# ML estimates

When amorphous titanium hafnium aluminum oxynitride (Ti0.54Hf0.32Al0.14O0.809N0.747) is calculated with ML-r2SCAN+rVV10 (remark: a learned potential made the glass), the material density is 6.2 g/cm^3.
When Pd (110)/single-layer SnO is calculated with ML-r2SCAN+rVV10, the ideal work of separation (unrelaxed) is 2.6 J/m².
We ran ML-r²SCAN on ZrNiCuZn in No. 216 and found that its free-carrier plasma frequency is 4.6 eV.
When Nb diffusion via vacancies in PbNbTe2 in No. 123 (ion charge: 2, path: the easiest) is calculated with ML-HSE06 on a learned potential's paths, the diffusion barrier is 2.0 eV.
When a TaRu (110)/CuS2 (110) junction is calculated with ML-r2SCAN+rVV10 (remark: this method failed a lab check), the work of interfacial separation is 4.2 J/m².
When the (210) surface of Sr3LaAs3 in P213 is calculated with ML-r2SCAN+rVV10, the surface energy is 1.0 J/m².
We ran ML-r2SCAN+rVV10 on a Ba3P2O8 (0001)/AlInP2 (100) [zincblende (110)] junction (remark: this method failed a lab check) and found that its work of interfacial separation is 0.2 J/m².
When the junction between InGaAs (In content 93.75%) and In0.3125Al0.4375Ga0.25As, coherently strained to (001)-oriented InAs0.6875Sb0.3125 is calculated with ML-HSE06 with spin–orbit coupling (remark: this method failed a lab check), the conduction band step from the first layer to the second layer is 0.5 eV.